Surrogate-model predictions

- chalcopyrite CaGeN2 (110)/rhombohedral GeSb2Te4 (0001): ML-r2SCAN+rVV10 ideal work of separation 0.37 J/m²
- hexagonal TaSi2 (0001)/bcc Li (110): ML-r2SCAN+rVV10 ideal work of separation 2.05 J/m²
- P63/mmc NiSb(0001) on P-6c2 BaTiSi3O9(0001): ML-r2SCAN+rVV10 (remark: this method failed a lab check: work of separation) ideal work of separation 1.48 J/m²
- L12 Ni3Si (111)/thortveitite-type In2Si2O7 (010): ML-r2SCAN+rVV10 (remark: this method failed a lab check: work of separation) ideal work of separation 2 J/m²
- cubic HoTl (111)/hexagonal Mg (0001): ML-r2SCAN+rVV10 ideal work of separation 1.48 J/m²
- C15 NdMg2 (111)/cubic YH2 (111): ML-r2SCAN+rVV10 ideal work of separation 1.45 J/m²
- Fd-3m SrPd2(100) on Fm-3m KI(100): ML-r2SCAN+rVV10 (remark: this method failed a lab check: work of separation) ideal work of separation 0.54 J/m²
- AgMg (110) deposited on B-ended aluminium diboride-structured AlB2 (0001): ML-r2SCAN+rVV10 (remark: this method has passed no lab check, and failed one on pairs that react) ideal work of separation 2.43 J/m²
- sulvanite-type Cu3TaTe4 (110)/hexagonal MoSe2 (0001): ML-r2SCAN+rVV10 ideal work of separation 0.3 J/m²
- cubic NbC (100)/hexagonal Tc (0001): ML-r2SCAN+rVV10 ideal work of separation 3.52 J/m²
- Pd (001) deposited on anti-rutile-structured Ti2N (111): ML-r2SCAN+rVV10 (remark: this method has passed no lab check, and failed one on pairs that react) ideal work of separation 4.03 J/m²
- F-43m CdTe(111)B on Pn-3m SiC2N4(111): ML-r2SCAN+rVV10 ideal work of separation 0.84 J/m²